This document contains no calculations or measurements, only machine-learned estimates of what each named method would give. Some random noise has been added.

If ML-HSE06 is used for Sn substituting for Ge and an extra Co atom between lattice sites side by side in SiGe (remark: all defects neutral), the resulting binding energy is about 0.40 eV.
Note that the ML-HSE06 defect-pair binding energy (all species neutral, positive for attraction) for the nearest-neighbour pair of the B interstitial and Bi on the Si sublattice in SiGe, ordered as zinc blende (the real alloy is random) is 0.6 eV.
ML-r2SCAN segregation energy (negative when the best interface site is more stable than a site inside the semiconductor) for Pt at an interstitial site placed at the PtSn2 (relaxed from COD 1539835)-on-Si(001) interface (remark: an idealized interface): about -1.6 eV.
What does ML-HSE06 give for the binding energy (neutral pair relative to its separate neutral parts, positive if bound) of an extra Fe atom between lattice sites immediately neighbouring substitutional Zn on the Ge site in SiGe? 1.8 eV.
Using ML-r2SCAN, we find that the work of separation for the V(110)/X1 oxyorthosilicate-type La2SiO5(-101) interface with 6.9e14 atoms/cm² of Zr (remark: not checked against measurements) is about 1.3 J/m².
For Cr at an interstitial site at the plane of contact between Eu (bcc) and SiGe(001) (remark: an idealized interface), the dopant segregation energy (best interface site relative to the semiconductor interior, negative if the interface is preferred) expected from ML-r2SCAN is -2.7 eV.
Result for the Cr_i defect at the interface of Ge(001) with an overlayer of Ir (remark: an idealized interface), ML-r2SCAN level, interface segregation energy (lowest-energy interface site minus semiconductor bulk site): about -3.0 eV.
In ML-r2SCAN, the interface segregation energy (lowest-energy interface site minus semiconductor bulk site) associated with the B interstitial placed at the V3Ge-on-Si(001) interface (remark: an idealized interface) is about -3.4 eV.
Going by ML-r2SCAN, the segregation energy per dopant atom for interstitial B at the Lu/Si(110) interface (remark: an idealized interface) should be -3.0 eV.
Property: binding energy (energy released when two neutral defects form a neutral pair); system: an interstitial F atom in the first coordination shell of P occupying one Se site in zinc-blende ZnSe; ML-HSE06 value: 0.9 eV.
According to ML-r2SCAN, the energy of segregation (dopant at the optimal interface site minus dopant in the semiconductor) for the Sb-on-Si substitution placed at the Ta3Au-on-Si(110) interface (remark: an idealized interface) equals about -0.8 eV.
Question: For Ge at a site normally held by Si in the first coordination shell of the Ta-on-Si substitution in hafnon, HfSiO4, what is the neutral binding energy (referenced to the two isolated neutral defects, positive if pairing is favoured) in ML-HSE06? Answer: about 0.5 eV.
For interstitial Cl held at the In4V cluster in germanium (remark: all defects neutral), ML-HSE06 gives the stepwise interstitial binding energy as 3.6 eV.
For an interface holding F at a coverage of 0.23 ML between Ni(111) and fluorite-type BaF2(111) (remark: this method failed a lab check: a work of adhesion's change between two substrates), the ML-r2SCAN+rVV10 relaxed work of adhesion is 0.7 J/m2.
